Properties predicted by machine learning for possibly hypothetical materials:

Fddd TiGe2(010) on P63mc Al4SiC4(10-10) | ML-r2SCAN+rVV10 with HSE06 band edges (remark: this method failed a lab check) | electron barrier: 0.7 eV
amorphous Al91Ba9 oxide | ML-r2SCAN with HSE06's shift (remark: a learned potential made the glass; this method failed a lab check) | estimated Tauc gap: 5.6 eV
La(SH)3 (P6_3/m), (21-31) facet | an ML model of the study of adsorption in HSE06+D4 (starting from r2SCAN+rVV10's structures) | adsorption energy of S by HSE06+D4: 0.4 eV
Sc3ZrAl8 (P3m1) | ML-DFT-r2SCAN | plasma frequency: 3.0 eV
HfI2Br (C2/m) | ML-DFT-r2SCAN | hole mass: 2.8 m_e
Y7Al3O2 (I4/mmm), (114) facet | ML-r2SCAN+rVV10 | work function: 3.3 eV
Ta9Cu5Ge6As (R3m), (11-20) surface | ML-DFT-r2SCAN | work function: 4.4 eV
magnesium bismuthate (110) on top of tetragonal hafnium oxide (001) | ML-r2SCAN+rVV10 with HSE06 band edges | valence offset (film less substrate): 0.0 eV